Within an ML model of a dielectric-dependent hybrid + spin-orbit coupling, the K$_x$Na$_{1-x}$SbO$_3$ (x = 0.5)/PbHf$_x$Ti$_{1-x}$O$_3$ (x = 0.25) heterojunction grown on LaGaO$_3$(001) (remark: this method failed a lab check) is found to have a valence band offset (K$_{0.5}$Na$_{0.5}$SbO$_3$ relative to PbHf$_{0.25}$Ti$_{0.75}$O$_3$) of -1.84 eV.
Within ML-DFT-r2SCAN, Bi$_3$Ga$_4$S$_{10}$ [P$\bar{1}$] is found to have a predicted E$_g$ of 2.06 eV.
Within ML-r2SCAN with HSE06 band edges, the point defect N$_{\mathrm{Cs}}$ in CsPbInF$_6$ [Imma] (Δμ at the growth limit of lowest defect ΔH$_f$) (remark: further charges may be stable) is found to have a formation energy for E$_F$ in the middle of the band gap of 3.47 eV.
Within ML-r2SCAN+rVV10, Ca2SnPo2Te2 [P213] is found to have an enthalpy of formation of -1.04 eV per atom.
SrZn$_2$(AsO$_4$)$_2$ [R$\bar{3}$] was studied in ML-r2SCAN+U, with HSE06's ε∞, where its static relative permittivity equals 15.8.
A neutral Bi vacancy in (Bi2H4)(H2S)6(Bi4S4)4 [P-1] (Bi-rich) was studied in ML-r2SCAN+rVV10, where its energy of formation equals -0.07 eV.
Within ML-r2SCAN+rVV10 with HSE06 band edges, monolayer GeS on PtTe2 (remark: this method failed a lab check) is found to have an n-type SBH of 1.18 eV.
The point defect S$_{\mathrm{Zn}}$ in ZnCd$_7$S$_8$ [F$\bar{4}$3m] was studied in ML-DFT-HSE06 (remark: further charges may be stable), where its charge-state transition level (0/+) referenced to the VBM equals 0.74 eV.